Surrogate-model predictions

surrogate r²SCAN+rVV10 run on film of Ga(111) (Cmce) on TaP(103) (I41md) finished: work per unit area to separate the interface into two free surfaces = 1.69 J/m2
surrogate r²SCAN+rVV10 run on Pnma PbBr2(001) on R-3m BaGeF6(11-20) finished: work per unit area to separate the interface into two free surfaces = 0.25 J/m2